# Predictions of a model fitted to DFT for possibly hypothetical materials

Compound & Symmetry & Case & Method & Remark & Result \\
\hline
R-3m RbNdS2(0001) on C2/c Y2GeO5(10-1) & - & - & ML-r2SCAN+rVV10 with HSE06 band edges & 4f levels left out & valence offset (film less substrate) 3.62 eV \\
MgAu$_4$Ge(130) surface & C2/c & - & ML-r2SCAN & - & work function 4.57 eV \\
CoAg$_2$Zn$_2$Nb$_3$O$_{12}$ & I4$_1$/acd & temperature: 300 & ML-r2SCAN & - & mean lattice thermal conductivity with one isotope of each element at 300 K by the Boltzmann equation in r2SCAN 1.79 W/(m K) \\
Li$_2$AlH$_5$ & Cmcm & - & ML-r2SCAN & - & electron effective mass 0.53 m_e \\
CaAs2O6 & P-31m & N on O's site & ML-HSE06 & further charges may be stable & transition level above valence band (0/-1) 3.14 eV \\
ordered Na$_{1.5}$Rb$_{0.5}$CdH$_4$ & P-3m1 & - & ML-r2SCAN & - & estimated band gap 3.95 eV \\
Zr2WRu3 & Cmmm & neutral W vacancy, W-rich & ML-r2SCAN & - & formation energy 0.58 eV \\
SrNb$_2$CrCoO$_9$ & I-42m & - & ML-r2SCAN+U & - & electron effective mass 1.47 m_e \\
BaCu$_2$As$_2$(001) surface & P4/mmm & - & ML-r2SCAN & - & surface energy 0.62 J/m2 \\
Zr$_2$Ti$_4$Si$_8$Sn$_8$Ge$_5$Pt$_3$ & P1 & - & ML-r2SCAN & - & plasma frequency 2.63 eV \\
a-GeAsSeS (atomic ratio Ge:As:Se:S = 5:62:6:27) & - & - & ML-HSE06 & a learned potential made the glass & estimated gap without tail states 2.02 eV \\
1L PbI$_2$ supported on Cd(10-10) & - & - & ML-r2SCAN+rVV10 & - & unrelaxed work of separation 0.25 J/m² \\
Cs$_2$Al$_2$As$_2$O & C2/m & - & ML-r2SCAN & - & estimated band gap 1.99 eV \\
a-Y$_{25.6}$Al$_{14.4}$O$_{60}$ & - & - & ML-r2SCAN+rVV10 & a learned potential made the glass & Young's modulus 117 GPa \\
BaNi5Ga3 & Cmme & - & ML-r2SCAN & - & bulk modulus 99 GPa \\
LaHf2Cu2 & I4/mmm & (103) surface & ML-r2SCAN & - & work function 3.52 eV \\
SbTe$_2$ & C2/m & temperature: 300 & ML-r2SCAN & - & mean lattice thermal conductivity with one isotope of each element at 300 K by the Boltzmann equation in r2SCAN 0.95 W/(m K) \\
Ca$_4$TiN$_4$ & P-1 & sodium dopant on a calcium site (Na$_\text{Ca}$), under the most favorable growth conditions for the defect & ML-r2SCAN with HSE06 band edges & further charges may be stable & formation energy with Fermi level in mid gap 0.93 eV \\
amorphous Zr45La38Hf17 oxide & - & - & ML-r2SCAN+rVV10 & a learned potential made the glass & Young's modulus 112 GPa \\
Rb$_3$NbTe$_3$Se & R3m & neutral selenium vacancy (V$_\text{Se}$), Se-rich & ML-r2SCAN+rVV10 & - & formation energy 3.90 eV \\
junction between β-(La$_{0.125}$Ga$_{0.875}$)$_2$O$_3$ and β-Al$_{1.25}$In$_{0.25}$Ga$_{0.5}$O$_3$ grown on β-Al$_{1.5}$In$_{0.25}$Ga$_{0.25}$O$_3$(001) & - & - & an ML model of a dielectric-dependent hybrid + spin-orbit coupling & this method failed a lab check & hole barrier from the first layer into the second 0.20 eV \\
Sc$_5$AsS$_6$ & P1 & - & ML-r2SCAN & - & bulk modulus 70 GPa \\
Ba$_2$OSe & P4/nmm & - & ML-r2SCAN+rVV10 & - & estimated band gap 2.24 eV \\
GaTe & R3m & - & ML-r2SCAN+D4 & - & mean lattice thermal conductivity with one isotope of each element at 300 K by the Boltzmann equation in r2SCAN 12.5 W/(m K) \\
Ag2CdSiTeSe3 & P1 & F on Se's site, in the growth that favours it most & ML-r2SCAN with HSE06 band edges & further charges may be stable & formation energy with Fermi level in mid gap 1.24 eV \\
Hg$_3$In$_2$Se$_3$S$_3$ & R3 & mercury vacancy (V$_\text{Hg}$) & ML-r2SCAN+rVV10 with HSE06 band edges & further charges may be stable & transition level above valence band (0/-1) 0.54 eV \\
Y$_2$SiO$_5$ & P2$_1$/c & oxygen vacancy (V$_\text{O}$) & ML-HSE06 & further charges may be stable & transition level above valence band (+1/0) 4.52 eV \\
LaAu$_2$O$_4$ & C2/c & - & ML-HSE06 & - & estimated band gap 1.84 eV \\
Pb$_3$Ti on an a-Al$_2$O$_3$ substrate & - & - & ML-r2SCAN & a learned potential made the glass; this method failed a lab check & effective work function 4.03 eV \\
Rh$_3$Ru$_7$Pd$_2$ & C2/m & - & ML-r2SCAN & - & formation energy 0.07 eV/atom \\
a-Zr$_{21}$Bi$_{10}$Nb$_{2.4}$Ta$_1$O$_{65.6}$ & - & - & ML-r2SCAN & a learned potential made the glass & static dielectric constant 25.3 \\
TeO$_3$(10-14) surface & R3c & - & ML-r2SCAN+U & - & surface energy 1.28 J/m2 \\